Throughout this document, values are a machine-learned model's estimates of what the named functional would produce, not calculations or measurements. Some random noise has been added.

In the case of the PSn3V complex in Ge (remark: all defects neutral), the total binding energy from surrogate HSE06 is about 3.2 eV.
According to surrogate HSE06, the interstitial-to-cluster binding energy for the Cl interstitial bound to a cluster of one N substituted next to a vacancy in diamond-cubic germanium (remark: all defects neutral) equals 2.80 eV.
Evaluating the interfacial segregation energy for one Sc atom in an interstitial position placed at the Lu5Si3-on-Si(100) interface (remark: an idealized interface) with surrogate r2SCAN gives -3.0 eV.
Evaluating the E_bind (neutral pair from neutral constituents, energy cost of separating the pair) for a Pt interstitial defect next to a substitutional Ge impurity at the In site (Pt_i–Ge_In) in zincblende indium phosphide (F-43m) with surrogate HSE06 gives 0.0 eV.
For the segregation energy of Be at a site normally held by Ge at the boundary between Ge(100) and a film of FeGe (remark: an idealized interface), surrogate r2SCAN yields -1.1 eV.
In the surrogate r2SCAN description of Co at an interstitial site at an interface site in the a-HfO2/Si3Ge(001) stack (remark: an idealized interface; a learned potential made the glass), the interface segregation energy (lowest-energy interface site minus semiconductor bulk site) is about -0.87 eV.
System: a single F interstitial placed at the Ti (hcp)-on-Si(110) interface (remark: an idealized interface); functional: surrogate r2SCAN; segregation energy: -1.4 eV.
For the Mo(110)/matlockite-structured LaOCl(001) junction incorporating 7.1 Ti atoms per square nanometre (remark: this method failed a lab check: a work of adhesion's change between two substrates), the relaxed work of separation (cost per unit area of detaching the film, with the impurity on the more favourable face) at the surrogate r2SCAN+rVV10 level of theory is 1.3 J/m^2.
The surrogate r2SCAN result for the relaxed adhesion energy (work per area to split the interface, minimized over which surface keeps the impurity) of α-MoB-structured MoB(112) covered first with 7.8 atoms/nm² of C and then with Fe(110) (remark: not checked against measurements) is 3.78 J/m^2.
Going by surrogate r2SCAN, the dopant segregation energy for an interface between Co and SiGe(110) containing one Zr atom in an interstitial position (remark: an idealized interface) should be -2.5 eV.
We consider Pt(111)/andalusite-structured Al2SiO5(001) with 4.1 S atoms per square nanometre between film and substrate (remark: not checked against measurements), for which the surrogate r2SCAN relaxed separation work is 0.31 J/m^2.
For a vacancy decorated with four Zn on adjacent substitutional sites in diamond cubic Si (Fd-3m) with an extra Co atom between lattice sites attached, the sequential binding energy (energy with which the preformed neutral cluster holds one further neutral interstitial) at the surrogate HSE06 level of theory is 1.6 eV.
Our surrogate HSE06 estimate of the defect binding energy (pair and separate parts all uncharged, positive means bound) for the product of one Na atom adsorbed on the sheet falling into a vacant Mo site in 1L MoTe2 is 1.56 eV.
